Task: estimate the ML-r²SCAN result for the a-SiO$_{2}$/a-HfO$_{2}$ heterostructure with a ternary oxide interlayer of 50 cation% Pa and 50 cation% La (remark: a learned potential made the glass; this method failed a lab check; the HfO2 is largely crystalline).
Answer: threshold voltage shift ΔV$_{th}$ -0.348 V

Q: What does ML-r²SCAN give for the a-SiO$_{2}$/a-HfO$_{2}$ heterostructure with a ternary oxide interlayer of 75 cation% P and 25 cation% Ti (remark: a learned potential made the glass; this method failed a lab check; the HfO2 is largely crystalline)?
A: The threshold voltage shift ΔV$_{th}$ is -0.424 V.

Task: estimate the ML-r²SCAN result for amorphous SiO2/HfO2 with an oxide layer of Pm, at 3.6×10¹⁴ cations/cm² (remark: a learned potential made the glass; this method failed a lab check; the HfO2 is largely crystalline).
Answer: threshold voltage shift ΔV$_{th}$ -0.546 V

Task: estimate the ML-r²SCAN result for the a-SiO$_{2}$/a-HfO$_{2}$ heterostructure with a ternary oxide interlayer of 75 cation% Zr and 25 cation% Al (remark: a learned potential made the glass; this method failed a lab check; the HfO2 is largely crystalline).
Answer: threshold voltage shift ΔV$_{th}$ -0.028 V